Estimates from a network trained on simulations for materials that may not exist (not calculations):

When the Rh(Al) alloy at 450 K is calculated with ML-DFT-r2SCAN, the GB segregation free energy is -0.19 eV.
When Y on the Te site in Y3InTe6 (R3, #146) is calculated with ML-r2SCAN with HSE06 band edges (remark: further charges may be stable), the (0/1+) donor level above the valence band is 1.03 eV.